# Surrogate-model predictions for materials that may not exist

YIrGa5 [P4/mmm]; ML-DFT-r2SCAN; interband ε_2 at 1.25 eV: 25.8
SnNi3Zr4Ca2 [No. 115]; ML-DFT-r2SCAN; interband ε_2 at 1.25 eV: 24.1
NiRuSc4 [No. 123]; ML-DFT-r2SCAN; interband ε_2 at 1.25 eV: 25.2
Bi8Sn14ZnTi9 [No. 123]; ML-DFT-r2SCAN; interband ε_2 at 1.25 eV: 37.3
Al4Au3NiU2 [No. 115]; ML-DFT-r2SCAN; interband ε_2 at 1.25 eV: 27.0
Sn2RuSr [No. 11]; ML-DFT-r2SCAN; interband ε_2 at 1.25 eV: 17.9
Pd2MgTb2 [No. 127]; ML-DFT-r2SCAN; interband ε_2 at 1.25 eV: 26.8
Mg3Rh2Au [No. 123]; ML-DFT-r2SCAN; interband ε_2 at 1.25 eV: 29.1